Approximate values from a learned model for real and hypothetical materials (not calculations).

With ML-r²SCAN+rVV10, we obtain for ZrTl4SnF12 [Cmcm] a valence-band hole effective mass of 2.6 m₀. Calculations on monoclinic Ca5Ge2N6 [C2/c] with ML-r2SCAN yield a valence-band hole effective mass of 1.7 m₀. With ML-r²SCAN+rVV10, we obtain for cubic TiAg3LiTe4 [P-43m] a valence-band hole effective mass of 0.6 m₀. With ML-r²SCAN+rVV10, we obtain for orthorhombic stannous selenide [Imm2] a valence-band hole effective mass of 0.30 m₀. Calculations on monoclinic WAg2Se4O12 [C2/c] with ML-r2SCAN yield a valence-band hole effective mass of 8 m₀. Calculations on triclinic Zn20Rb3Cs2Sb6As9 [P-1] with ML-r2SCAN yield a valence-band hole effective mass of 0.5 m₀. With ML-r2SCAN, we obtain for orthorhombic Hf2Ca3O7 [Fmm2] a valence-band hole effective mass of 3.1 m₀. Calculations on triclinic tristrontium phosphate [P-1] with ML-r2SCAN yield a valence-band hole effective mass of 8 m₀.